Estimated by a model fitted to DFT

ML-r2SCAN+rVV10 run on Fe(110) on IrO2(110) (rutile structure) (remark: this method has passed no lab check, and failed one on pairs that react) finished: separation work = 3.66 J m⁻²
ML-r2SCAN+rVV10 run on magnesium(0001) deposited on tetragonal germanium dioxide (100) (remark: this method failed a lab check: work of separation) finished: ideal work of separation (W_sep) = 1.95 J m⁻²